Estimates, from a fitted model

compound | ML-estimated band gap E_g [eV]
AgAl0.9Ga0.1S2 | 3.22
Y2RuAsO6 | 1.09
LaZnAs0.6P0.4O | 1.50
PH5 | 8.12
H2K2O9Se2Sr | 4.97
LiAlS2 | 4.84
K3Ba0.9Hg0.1Cu7S6 | 1.49
cubic Ni0.9Fe0.1O (Fm-3m, No. 225) | 3.74